Rough figures, taken from calculations and perturbed at random

monoclinic hafnium(IV) oxide, Hᵢ–N_O / approximate HSE (remark: the host may rearrange around N_O–H_i(+6); N_O–H_i(+6) may not be converged; N_O(+5) may not be converged) / association energy (N_O••••• + Hᵢ• ⇌ (N_O-Hᵢ)••••••, positive means attraction): -0.79 eV
bixbyite In2O3 [Ia-3], C on O's site next to interstitial H / approximate HSE (remark: the host may rearrange around C_O–H_i(+3)) / association energy (C_O•• + Hᵢ• ⇌ (C_O-Hᵢ)•••, positive means attraction): -0.11 eV
zinc-blende AlAs [F-43m], Si on Al's site next to interstitial H / approximate HSE / association energy (E_F at midgap, positive means attraction): 0.56 eV
β-gallium sesquioxide, vacancy-assisted diffusion of substitutional Hf on Ga sites, q=-2 / approximate r²SCAN (remark: r2SCAN's barrier changed by -0.35 eV from the smaller supercell to the larger, so it may not be converged in the cell's size) / migration energy along [0 1 0]: 2.52 eV
gallium mononitride (GaN), Mn_Ga–Mg_Ga / approximate HSE / association energy (E_F at the CBM, positive means attraction): -0.21 eV
hafnium(IV) silicate (HfSiO₄) [I4₁/amd], V_Hf–P_Si / approximate HSE (remark: P_Si–v_Hf can rearrange into a lower defect; v_Hf(-4) may not be converged) / association energy (E_F at midgap, positive means attraction): 1.72 eV
quartz (silicon(IV) oxide) [P3₂21], Mg_Si–F_O / approximate HSE (remark: the host may rearrange around F_O–Mg_Si(+2); the host may rearrange around Mg_Si(+1); a lower state of Mg_Si(+1) may be missing) / association energy (E_F at the VBM, positive means attraction): 1.34 eV
bulk 2H-moly disulfide, interstitial H diffusion, q=-1 / approximate HSE / E_mig within the (0 0 1) plane: 0.49 eV
carbon (C) [Fd3̄m], Hᵢ–Ge_C / approximate HSE (remark: Ge_C–H_i(0) is lower with its parts further apart) / ε(0/-) − E_v: 3.8 eV
elemental silicon (Si), Te_Si–Te_Si / approximate HSE / ε(+/0) − E_v: 1.67 eV
α-aluminum(III) oxide [R3̄c], Ti_Al–C_O / approximate HSE / association energy (C_O× + Ti_Al• ⇌ (C_O-Ti_Al)•, positive means attraction): 0.18 eV
ordered Hf₀.₅Zr₀.₅O₂ [Pc], V_O–Sc_Hf, alloy in an ordered configuration / approximate HSE / association energy (Sc_Hf× + V_O•• ⇌ (Sc_Hf-V_O)••, positive means attraction): 0.41 eV
indium gallium zinc oxide (InGaZnO₄) [P2/m], V_In–N_O, alloy in an ordered configuration / approximate HSE / association energy (E_F at the CBM, positive means attraction): -0.91 eV
zincblende boron nitride, interstitial S diffusion, q=0 / approximate HSE / barrier to long-range migration in three dimensions: 5.01 eV
cubic boron monoarsenide [F4̄3m], As_B / approximate HSE / ε(2+/+) − E_v: 1 eV
rocksalt zirconium(III) nitride, interstitial H diffusion / approximate r²SCAN / barrier to long-range migration in three dimensions: 1.14 eV
rhombohedral lanthanum aluminium oxide [R3̄c], Hᵢ–V_Al / approximate HSE (remark: the host may rearrange around v_Al–H_i(+2); the host may rearrange around v_Al–H_i(+1)) / ε(2+/+) − E_v: 0.89 eV
α-quartz GeO2 [P3121], Hf on Ge's site next to Y on Ge's site / approximate HSE (remark: Hf_Ge–Y_Ge(0) is lower with its parts further apart; the host may rearrange around Hf_Ge–Y_Ge(+1); a lower state of Hf_Ge–Y_Ge(+1) may be missing) / ε(+/0) − E_v: 1.77 eV
gallium monoarsenide (GaAs), interstitial Cl diffusion, q=-1 / approximate HSE / barrier to long-range migration in three dimensions: 0.57 eV
ZrO2 [P21/c], Ru migration by the interstitial mechanism, monoclinic, charge +4, unpaired electrons: 2 / approximate HSE / migration energy along [1 0 1]: 2.58 eV
wurtzite ZnO [P63mc], Cu on Zn's site next to Li on Zn's site / approximate HSE (remark: a level of Li_Zn(0) may be missing; Li_Zn probably holds its hole too weakly here) / association energy (neutral defects, positive means attraction): 0.24 eV
4H-carborundum [P6₃mc], pair made of Si-site vanadium and Si-site Ge / approximate HSE / association energy (neutral defects, positive means attraction): 0.14 eV
CdTe [F-43m], O migration by the interstitial mechanism, zinc-blende, charge 0 / approximate r²SCAN / barrier to long-range migration in three dimensions: 0.54 eV
aluminium nitride (AlN), V_Al–Hf_Al / approximate HSE (remark: v_Al can rearrange into a lower defect) / association energy (Hf_Al• + V_Al′′′ ⇌ (Hf_Al-V_Al)′′, positive means attraction): 2.2 eV
tetragonal strontium titanium trioxide, Hᵢ–Nb_Ti / approximate HSE (remark: sensitive to the host's soft mode; the perfect host can distort, which the reference lacks) / association energy (neutral defects, positive means attraction): 0.1 eV
zinc monoselenide (ZnSe), interstitial Ti diffusion, q=+1, unpaired electrons: 3 / approximate HSE (remark: The search reached its limit of time before it had tried every likely hop, so a lower path is likelier than usual; If the spin changes on the way, to 1 unpaired electrons, the barrier in r2SCAN could be as low as 1.28 eV) / barrier to long-range migration in three dimensions: 1.57 eV
cubic yttrium sesquioxide [Ia3̄], V_O–F_O / approximate HSE / association energy (F_O• + V_O• ⇌ (F_O-V_O)••, positive means attraction): -0.94 eV
2H-tungsten(IV) sulfide [P6₃/mmc], V_S–N_S / approximate HSE / E_c − ε(0/-): 0.89 eV
germanium (Ge), Oᵢ–Al_Ge / approximate HSE / association energy (neutral defects, positive means attraction): 0.67 eV
gallium(III) antimonide (GaSb), V_Ga–Be_Ga / approximate HSE / association energy (E_F at midgap, positive means attraction): 0.14 eV
orthorhombic nickel monosilicide, interstitial O diffusion / approximate r²SCAN / migration energy along [0 1 0]: 0.26 eV